Surrogate-model predictions

Within surrogate r²SCAN+rVV10, tetragonal Nb₃B₂(100) on top of hexagonal ScB₂(101̄1) is found to have an interface separation energy of 4.13 J/m². Within surrogate r²SCAN+rVV10, Al(111) on a B-terminated CuAl2-structured Ta₂B(001) substrate (remark: this method has passed no lab check, and failed one on pairs that react) is found to have a work of interfacial separation per unit area of 3.13 J/m². Within surrogate r²SCAN+rVV10, rock-salt InTe(111) on top of C49 ZrSi₂(001) is found to have an interface separation energy of 1.13 J/m². Within surrogate r²SCAN+rVV10, cubic Cu₃NbSe₄(110) on top of cubic BAs(110) is found to have an interface separation energy of 0.83 J/m².